Estimated by a model fitted to DFT

[surrogate r2SCAN+rVV10] YPt3 (110) (Pm-3m) on ZrOS (100) (P2_13) (remark: this method failed a lab check: work of separation): work per unit area to separate the interface into two free surfaces = 2.3 J/m2
[surrogate r2SCAN+rVV10] Pd4Se (001) (P-42_1c) on Mg (0001) (P6_3/mmc): work per unit area to separate the interface into two free surfaces = 3.35 J/m2